Machine-learning estimates, not calculations

SiC (space group F-43m), H hopping via vacancies, 3C, on C's site, paired with a vacancy of C, charge +1 by surrogate r2SCAN -> activation energy for migration 2.74 eV